# Approximate values from a learned model for known or invented materials (not first-principles results)

Q: What does ML-r2SCAN+rVV10 give for P63mc MgTe(10-10) on Fm-3m SrCl2(111) (remark: this method failed a lab check)?
A: The separation work is 0.37 J/m^2.

Q: What does ML-r2SCAN+rVV10 give for Fm-3m MgO(100) on Immm Sr2PdO3(001) (remark: this method failed a lab check)?
A: The separation work is 0.67 J/m^2.